Estimates for ideal, clean interfaces

Fm-3m NiSi2(111) on Fd-3m ScNi2(111)
functional: ML-predicted r2SCAN+rVV10
work of separation W_sep: 3.84 J m-2

Sr (001)/HfO2 (001) (tetragonal zirconia type) stack
functional: ML-predicted r2SCAN+rVV10
remark: this method failed a lab check: a work of adhesion's change between two substrates
work of separation W_sep: 1.15 J m-2

trigonal ZrTe2 (0001) on top of cubic LaH2 (111)
functional: ML-predicted r2SCAN+rVV10
work of separation W_sep: 1.7 J m-2

cubic LiBr (110) on top of cubic NaCl (100)
functional: ML-predicted r2SCAN+rVV10
work of separation W_sep: 0.22 J m-2

trigonal SiTe2 (01-11) on top of trigonal PtSe2 (0001)
functional: ML-predicted r2SCAN+rVV10
work of separation W_sep: 0.26 J m-2

Fd-3m YIr2(110) on Fm-3m Ag(111)
functional: ML-predicted r2SCAN+rVV10
work of separation W_sep: 2.61 J m-2

monoclinic HfZrO4 (001) [ferroelectric hafnia (100)] on top of β-PbF2 (111)
functional: ML-predicted r2SCAN+rVV10
work of separation W_sep: 1.56 J m-2

P-3m1 SiTe2(01-11) on R-3m RbLaO2(10-14)
functional: ML-predicted r2SCAN+rVV10
remark: this method failed a lab check: work of separation
work of separation W_sep: 0.51 J m-2

Pm-3m LaZn(110) on Pnma Co2Si(100)
functional: ML-predicted r2SCAN+rVV10
work of separation W_sep: 3.84 J m-2

P63mc MgTe(10-10) on I4/mmm Ba2HfS4(101)
functional: ML-predicted r2SCAN+rVV10
work of separation W_sep: 0.58 J m-2

hexagonal SrPd5 (10-10) on top of orthorhombic Cu3Sn (021)
functional: ML-predicted r2SCAN+rVV10
work of separation W_sep: 3.12 J m-2

fcc Pd (100) on top of trigonal Ni2In3 (01-11)
functional: ML-predicted r2SCAN+rVV10
work of separation W_sep: 3.08 J m-2

hexagonal Ta5N6 (0001) on top of hexagonal BN (0001)
functional: ML-predicted r2SCAN+rVV10
remark: this method failed a lab check: work of separation
work of separation W_sep: 1.05 J m-2

F-43m BeSe(110) on Pnma GaO2H(100)
functional: ML-predicted r2SCAN+rVV10
work of separation W_sep: 0.2 J m-2

Y (0001)/C49-structured ZrSi2 (001) stack
functional: ML-predicted r2SCAN+rVV10
remark: this method has passed no lab check, and failed one on pairs that react
work of separation W_sep: 2.78 J m-2

WC-type MoP (10-10) on top of cubic ScNiSb (110)
functional: ML-predicted r2SCAN+rVV10
remark: this method failed a lab check: work of separation
work of separation W_sep: 2.18 J m-2